Estimated by a model fitted to DFT

ML-estimated HSE predicts that La on Hf's site next to Te on O's site in monoclinic HfO2 in P21/c has a pairing energy for neutral pair from neutral constituents (energy released on pairing) of 2 eV.
ML-predicted HSE gives the complex formed by Ga substituting for Zr and Mn substituting for Zr (GaZr–MnZr) in monoclinic zirconium dioxide (remark: shallow levels aren't counted) a charge-state transition level (3-/4-) referenced to the VBM of 5.21 eV.
surrogate HSE gives the complex formed by In substituting for Ga and Sc substituting for Ga (InGa–ScGa) in β-gallium(III) oxide in C2/m a pairing energy for neutral pair from neutral constituents (energy released on pairing) of 0.01 eV.
ML-predicted HSE predicts that the complex formed by C substituting for O and Se substituting for O (CO–SeO) in magnesium oxide (remark: shallow levels aren't counted) has a charge-state transition level (0/-) referenced to the VBM of 4 eV.
estimated HSE gives F on O's site next to interstitial K in rutile GeO2 in P42/mnm a pairing energy for Fermi level at the conduction band minimum (energy released on pairing) of -0.07 eV.
ML-predicted HSE gives the complex formed by an interstitial F atom and an interstitial N atom (F(i)–N(i)) in bixbyite indium(III) oxide in Ia-3 (remark: shallow levels aren't counted) a charge-state transition level (2+/+) referenced to the VBM of 0.81 eV.
ML-HSE predicts that a vacancy of Si next to interstitial vanadium (V, which isn't a vacancy) in diamond cubic Si in Fd-3m has a pairing energy for neutral pair from neutral constituents (energy released on pairing) of 3.05 eV.
ML-predicted HSE predicts that the complex formed by C substituting for N and Ca substituting for Ga (CN–CaGa) in gallium nitride has a pairing energy for C(N)[0] + Ca(Ga)[0] → (C(N)-Ca(Ga))[0] (energy released on pairing) of 0.76 eV.